Q: What does ML-r2SCAN give for K3LiHf3Te8 [R-3m, No. 166]?
A: The hole mass (in the ab plane) is 0.28 m_e.

Q: What does ML-r2SCAN shifted to the HSE06 gap give for Na2InGaS4 [I-4]?
A: The Abbe number is 15.